## SmPd₄In intermetallic [#216]
ML-r²SCAN results
bulk over shear modulus: 3.38

## Nd₃Si₂O₈Br [#1], T/K = 300
ML-r²SCAN results
frequency below which heat is carried (90%): 228 cm-1

## Ta₂RuCu₃ intermetallic [#51]
ML-r²SCAN results
cohesive energy: 5.77 eV/atom

## Sr3SnSe [Pm-3m]
ML-HSE results
estimated band gap with spin-orbit coupling: 0.02 eV